Estimates, from a fitted model

Columns: ML-estimated Debye temperature θ_D [K]; ML-estimated thermal conductivity [W/(cm K)]; ML-estimated formation enthalpy [eV/atom]
AgInSe1.85Te0.15 is 170, 0.0063, -0.46
antifluorite dimagnesium carbide is 800, 0.20, -0.06
HfF2 is 310, 0.068, -3.1
TbVS4 is 270, 0.022, -1.4
P4/mbm Mn2.5004Au0.1596Rh5B2 is 350, 0.16, -0.41
Li0.88Ta3Se0.1N3.9 is 440, 0.25, -1.3
Er2LuNb is 180, 0.13, -0.07
LuMg5 is 310, 0.37, -0.04
YbAu4.46Al8Si0.54 is 290, 0.20, -0.46
Na4BeP2 is 330, 0.029, -0.50
TbGaFe is 300, 0.044, -0.44
Cmcm LuCoSi2 is 370, 0.25, -0.70
FeBiS is 280, 0.032, -0.27
Fd-3m Ta1.98Cr1.02 is 340, 0.26, -0.03
Sr2CuTe0.35W0.65O6 is 380, 0.022, -2.4
MgPtAs is 240, 0.11, -0.68
Zn3Si2Te6 is 180, 0.021, -0.36
Au0.2Pd0.8Te2 is 200, 0.13, -0.26
Ba3Sb5O is 180, 0.009, -1.2
EuNi2PGe is 290, 0.15, -0.8
FeBi2Se4 is 160, 0.012, -0.35
Sc3Tl is 270, 0.057, -0.40
LaISi3 is 290, 0.13, -0.68
K3Mn2SbO6 is 410, 0.023, -2.0